Sn2Ge3O5 (#35) by ML-HSE → estimated least direct gap 2.55 eV
Ag6Cu2Zn6SrBa (#21) by ML-r²SCAN → highest plasma frequency 5.30 eV
Ni15K3Cs2As10 (#22) by ML-r²SCAN → rms Fermi velocity 2.70 ×10⁵ m/s
SnTi16Pb15O48 (#99) by ML-r²SCAN shifted to the HSE06 gap + spin-orbit coupling → refractive index at long wavelengths 2.37
MgTiGaBO6 (R3) by ML-r²SCAN+U → electron density of states mass 10.9 m_e
Pd5Ra6O15 (#5) by ML-r²SCAN → distance to the next valence band 0.010 eV
AuNi2FeAl2Ho (#194) by ML-r²SCAN → permittivity at 633 nm (ε1) -3.9
Au2PdAgHf (#1) by ML-r²SCAN → states at Fermi level 0.306 per eV per atom
Pd5Re3 (P63/mcm) by ML-r²SCAN → largest atomic moment 0.46 μB
WSGaV (#187) by ML-r²SCAN → wavelength (dip in reflectance) 511 nm
Ti3RbGe3O11 (#2) by ML-r²SCAN+U shifted to the HSE06 gap → birefringence at 589 nm 0.27
AgPd3La2Ge4 (#115) by ML-r²SCAN → states at Fermi level 0.442 per eV per atom
VZnCr30O32 (#123) by ML-r²SCAN → cohesive energy 5.08 eV/atom
Zn15Ga3Si18Ni26 (#186) by ML-r²SCAN → highest plasma frequency 3.54 eV
DySb3Se6 (P21), at 300 K by ML-r²SCAN+rVV10 → median speed (heat carriers) 1.42 km/s
Cd2Sr2O2TeS (#5) by ML-r²SCAN+rVV10 shifted to the HSE06 gap → refractive index at long wavelengths 2.27
Rh4Mg8La (#139) by ML-r²SCAN → Debye temperature 316 K
Zn3Au2PdMgY2 (#38) by ML-r²SCAN → Debye temperature 208 K
AgSrLa (#189) by ML-r²SCAN → lowest plasmon 9.3 eV
CrAgO3 (#15) by ML-r²SCAN+U shifted to the HSE06 gap → direct absorption at 589 nm 9.9 per μm
Au7Si3 (#12) by ML-r²SCAN → absorption of a small sphere in water (700 to 1350 nm) 3.26 μm²/μm³
Na6TeO6 (sodium orthotellurate) (#5) by ML-r²SCAN → Debye temperature of the mean phonon frequency 591 K
MgNa2Br4 (100) (#55), from the bulk band edges by ML-HSE → electron affinity 2.47 eV
Rb3LiTc2O6 (C2/m) by ML-r²SCAN → electron density of states mass 11.4 m_e
Bi2La8Sb4C3N (#194) by ML-r²SCAN+rVV10 → states at the Fermi level 0.344 per eV per atom
Rh2SrGeO6 (#148) by ML-r²SCAN → Debye temperature 414 K
Cu3Sc5 (#28) by ML-r²SCAN → reflectance (dip in reflectance) 41.0 %
ZnMgSe2 (#8), evaluated at temperature T = 300 K by ML-r²SCAN+rVV10 → median speed (heat carriers) 2.23 km/s
Ga4Zn7Ag (#164) by ML-r²SCAN → interband ε2 (1 eV) 73
CaPt2Ni (#166) by ML-r²SCAN → states at Fermi level with spin-orbit coupling 0.538 per eV per atom
YSe2 (yttrium diselenide) (#225) by ML-r²SCAN → Poisson ratio 0.369
Au2Cu2Ti (#123) by ML-r²SCAN → states at Fermi level 0.501 per eV per atom